Zr2Nb6Al2Cu10Ni (P-3m1) by ML-r²SCAN → colour CIELAB (L*) 80